Estimates, from a fitted model

Columns: ML-estimated volume per atom [Å³]; ML-estimated Debye θ [kelvin]; ML-estimated bulk modulus [GPa]; ML-estimated rigidity modulus [GPa]
Ti<sub>3</sub>Ru: 15.81, 394, 149, 59
BaSn12Ru4: 22.6, 244, 93, 41.9
hexagonal Ti<sub>0.6</sub>Hf<sub>2.4</sub>AlC<sub>2</sub> (P6<sub>3</sub>/mmc): 14.63, 484, 166, 124
Ba<sub>2</sub>BiInO<sub>6</sub>: 14.94, 402, 142, 75
K<sub>3</sub>Zr<sub>2</sub>AsSe<sub>11</sub>: 27.8, 185, 22.3, 11.9
Na<sub>3</sub>ZnP<sub>2</sub>HO<sub>8</sub>: 11.43, 440, 56, 30.5
H<sub>8</sub>C<sub>9</sub>S<sub>7</sub>ClO<sub>5</sub>: 13.53, 244, 11.1, 6.5
YNi<sub>2</sub>Pb: 17.63, 240, 98, 34.1
ZnP: 17.48, 380, 80, 49.2
Ge<sub>3</sub>H<sub>3</sub>MnSe<sub>7</sub>: 21.8, 185, 25.5, 12.7
HfNbGaC: 14.95, 428, 185, 106
Sr2InIrO6: 13.15, 368, 160, 49.2
EuAg<sub>10</sub>SnSe<sub>6</sub>S<sub>2</sub>: 22.6, 155, 51, 14.2
KReBr<sub>4</sub>: 33.0, 105, 9.4, 4.49
Sb<sub>5</sub>Hg<sub>6</sub>S<sub>7</sub>: 25.2, 140, 26.3, 12.4
Yb<sub>0.2</sub>Cr<sub>0.8</sub>Br<sub>3</sub>: 28.4, 148, 14.5, 8.9
Gd2V3H3O9: 10.37, 462, 127, 60
Zr<sub>2</sub>Si<sub>3</sub>: 16.84, 553, 139, 102
CuSnK2Se4: 28.4, 179, 21.6, 11.1
orthorhombic BaPrGe<sub>2</sub>S<sub>6</sub> (Pmc2<sub>1</sub>): 24.2, 262, 44.4, 21.2
Al<sub>2</sub>MoO<sub>6</sub>: 9.87, 791, 206, 129
Rb5GaCl8: 31.8, 160, 14.6, 6.7
MnSi<sub>3</sub>NO<sub>3</sub>F: 13.90, 507, 80, 46.1
YRu<sub>4</sub>Ge<sub>6</sub>: 16.10, 380, 162, 83